Estimates for ideal, clean interfaces

With ML-r²SCAN+rVV10, we obtain for YB<sub>2</sub>(10-11) on top of GaP(110) (remark: this method failed a lab check: work of separation) a work of separation of 2 J/m².